{"formula": "Ca2AlRuO6", "sg": "Fm-3m", "xc": "ML-r²SCAN", "remark": "without LO-TO splitting", "highest phonon wavenumber at q = 0 (without LO–TO splitting) [cm⁻¹]": 838}
{"formula": "ZnRh6GeP3", "sg": "#187", "xc": "ML-r²SCAN", "compression modulus [GPa]": 216}
{"formula": "P21/m MoTe2(001) on Pnma NiSi(011), fit 4", "xc": "ML-r2SCAN+rVV10", "remark": "this method failed a lab check", "interfacial work of separation [J/m^2]": 0.84}
{"formula": "CsIn3Ir6O9", "sg": "#166", "xc": "ML-r²SCAN", "estimated E_g [eV]": 0.00}
{"formula": "Sr2Nb2O7(010)/PrBr3(10-10) stack", "xc": "ML-r2SCAN+rVV10 with HSE06 band edges", "remark": "4f levels left out", "E_v(Sr2Nb2O7) - E_v(PrBr3) [eV]": -0.36}
{"formula": "bct indium", "case": "Ru in dilute solid solution", "xc": "ML-r²SCAN", "heat of solution with respect to the pure elemental solute [eV]": 1.27}
{"formula": "NiSi2(110)/BiSe2(100)", "xc": "ML-r2SCAN+rVV10 with HSE06 band edges", "remark": "this method failed a lab check", "Schottky barrier Φ_n [eV]": 0.41}
{"formula": "Sr3Tc/a-HfSiO4 gate stack", "xc": "ML-r²SCAN", "remark": "a learned potential made the glass", "unrelaxed work of separation [J/m^2]": 2.55}
{"formula": "LiInGeS4", "sg": "#82", "case": "neutral point defect V_In, In-rich limit", "xc": "ML-r²SCAN", "formation energy E_f [eV]": 4.69}
{"formula": "junction between Ge and Si0.84375Ge0.0625Sn0.09375 on Si0.53125Ge0.46875(001)", "xc": "ML-HSE06 with spin–orbit coupling", "remark": "this method failed a lab check", "E_v(Ge) - E_v(Si0.84375Ge0.0625Sn0.09375) [eV]": 0.61}
{"formula": "Al3Ga5Se3S6", "sg": "#186", "case": "temperature: 300 K", "xc": "ML-r²SCAN", "isotopically pure lattice thermal conductivity [W/(m K)]": 16.1}
{"formula": "CrB on AlGaN2(0001)", "xc": "ML-r2SCAN with HSE06 band edges", "remark": "this method failed a lab check", "Schottky barrier Φ_n [eV]": 1.83}
{"formula": "NiSi2(111)–single-layer PdS2 interface", "xc": "ML-r2SCAN+rVV10", "unrelaxed work of separation W_sep [J/m^2]": 1.06}
{"formula": "ErZn12/N-terminated diamond(100) Schottky contact", "xc": "ML-r2SCAN with HSE06 band edges", "remark": "this method failed a lab check; 4f levels left out", "Schottky barrier Φ_n [eV]": 3.35}
{"formula": "ordered Zn0.125Cd0.875Te", "sg": "#216", "xc": "ML-HSE06", "estimated E_g [eV]": 1.61}
{"formula": "V3Al/a-Al2O3 gate stack, with 7 interfacial O atoms per nm²", "xc": "ML-r²SCAN", "remark": "a learned potential made the glass; this method failed a lab check", "effective metal work function [eV]": 4.16}